Estimates, from a fitted model

# ML-estimated formation enthalpy [eV/atom]; ML-estimated atomic volume [Å³]
Cd<sub>4</sub>Eu<sub>8</sub>Ba<sub>5</sub>O<sub>21</sub> -2.9, 15.76
Yb<sub>4</sub>P<sub>3</sub> (space group R3c, rhombohedral) -1.4, 23.5
Ag<sub>2</sub>Ge<sub>0.05</sub>Se<sub>0.95</sub>O<sub>4</sub> -0.64, 14.58
potassium orthophosphate -2.5, 16.42
FeNa<sub>3</sub>N<sub>2</sub> -0.26, 14.85
TcRbTe<sub>4</sub> -0.42, 35.1
Y<sub>2</sub>CdO<sub>4</sub> (space group Fd-3m, cubic) -3.2, 15.01
NdPSe4 -1.0, 27.1
TbBrO -3.3, 20.0
FeSb -0.08, 17.70
FeAs3O9 -1.5, 12.95
Ca5Pb3 -0.61, 31.9
Ge<sub>2</sub>Rh<sub>2</sub>O<sub>7</sub> -1.4, 10.17
Ga2S5 (space group C2/m) -0.63, 22.1
Co5Si3 -0.45, 11.12
CdK<sub>2</sub>Cl<sub>4</sub> -1.9, 28.9
NaReS4 -0.59, 22.8
CeWO<sub>4</sub> -3.0, 13.41
InTeSF<sub>5</sub> -1.8, 18.51
HoBiO<sub>3</sub> -2.5, 15.08
K<sub>1.3</sub>Bi<sub>0.7</sub>O<sub>3</sub> -1.3, 17.23
Cl<sub>2</sub>FeO<sub>4</sub> -0.53, 15.64
Si<sub>2</sub>Au (space group Immm, orthorhombic) -0.02, 17.57
PtFeTi<sub>2</sub> -0.60, 14.56